Estimated by a model fitted to DFT

surrogate HSE06 hybrid DFT run on beta-Si3N4, I_{N}–P_{Si} pair finished: binding energy (positive if they attract) (I_N(0) + P_Si(-3) → I_N–P_Si(-3)) = 2.65 eV
ML-predicted HSE06 hybrid DFT run on monoclinic ZrO2, La_{Zr}–Cr_{i} pair finished: binding energy (positive if they attract) (between neutral defects) = 3.72 eV
ML-HSE06 hybrid DFT run on 2H-WSe2, V_{Se}–Ni_{i} pair (remark: shallow levels aren't counted) finished: transition level above valence band (0/-1) = 1.13 eV
estimated HSE06 hybrid DFT run on theta-Al2O3, Cd_{Al}–I_{O} pair finished: binding energy (positive if they attract) (Cd_Al(0) + I_O(+1) → Cd_Al–I_O(+1)) = 1.38 eV